Estimated by a model fitted to DFT

ML-predicted r2SCAN+rVV10 predicts that a Pd<sub>20</sub>Te<sub>7</sub> (01-12)/ScRh<sub>3</sub> (100) stack has a work of separation of 3.3 J/m².